# A fitted model's guesses for real and hypothetical materials (not simulated directly)

- manganese(II) molybdate (MnMoO4) [I41/a, no. 88]: ML-r2SCAN+U effective mass of holes 4.7 m_0